Estimates, from a fitted model

Columns: ML-estimated bulk modulus B [gigapascals]; ML-estimated highest phonon frequency [cm⁻¹]
MnEuS$_{3}$ | 66 359
Sr$_{2}$CaCu$_{2}$B$_{2}$S$_{8}$ (I4/mmm, no. 139) | 51 904
MnTeS$_{4}$ | 27.6 400
Li$_{0.96}$Ag$_{0.04}$V$_{3}$O$_{8}$ | 77 1014
Ce0.0588VLu0.9212 | 77 219
Zn$_{3}$Mg$_{15}$Hf$_{2}$Pr$_{2}$O$_{25}$ | 144 716
Zn4Nd6O13 | 137 609
Li6B3DyO9 | 76 1397
Ni$_{2}$YGe$_{2}$ | 121 271
Co$_{1.7}$Al$_{1.3}$O$_{4}$ | 214 726
HoTi8Co4 | 126 318
AgBH4O4 | 32.0 3673
W$_{2}$La$_{5}$Se$_{12}$ | 61 256
V$_{1.6}$H$_{4}$PSb$_{2.4}$BrO$_{6}$ | 33.7 2412
NiFe$_{8}$Hf$_{3}$ | 157 322
CaCO$_{2}$ | 62 1540
Sm2SiO4Se | 119 874
MnRb | 10.4 204
Ru$_{2}$Pd (Fd$\bar{3}$m, no. 227) | 263 248
SrCdP2O7 (P21/c) | 68 1172
YbBaSi$_{4}$N$_{7}$ | 177 1080
FeSiO$_{3}$F | 89 1056
V$_{0.95}$Sc$_{0.05}$ | 161 330
Mn$_{2}$Fe$_{0.99}$Co$_{1.01}$P$_{2}$ | 140 441
AlHfTiC | 148 628
Ga$_{6}$ZrBa$_{4}$O$_{15}$ | 90 818
CaTe$_{3}$O$_{7}$ | 44.7 778
Ag$_{2}$La$_{2}$O$_{2}$SeS | 75 457
Ge$_{0.2}$Al$_{0.8}$ | 78 320
VPO | 178 623
B13P2 | 186 1050
Pb$_{2}$Pr$_{2}$S$_{7}$ | 56 363